Estimated by a model fitted to DFT

ML-DFT-HSE06 gives Cu on Ge's site next to interstitial Cl in α-quartz GeO2 in P3121 (remark: shallow levels aren't counted) a transition level ε(0/+1) measured from the VBM of 0.79 eV.
surrogate DFT-HSE06 gives Li on Hf's site next to interstitial F in HfO2 in Pca21 a binding energy of the complex (energy cost of separating the pair) for (Li_Hf-F_i)[-1] from Li_Hf[-1] + F_i[0] of 1.7 eV.
ML-predicted DFT-HSE06 predicts that a nearest-neighbor C_Al–Ba_Al pair in α-aluminum(III) oxide in #167 has a binding energy of the complex (energy cost of separating the pair) for (Ba_Al-C_Al)[-3] from Ba_Al[-1] + C_Al[-2] of 0.71 eV.
ML-estimated DFT-HSE06 predicts that a nearest-neighbor Cr_i–Te_O pair in m-zirconium(IV) oxide has a binding energy of the complex (energy cost of separating the pair) for (Te_O-Cr_i)[+1] from Te_O[0] + Cr_i[+1] of 0.49 eV.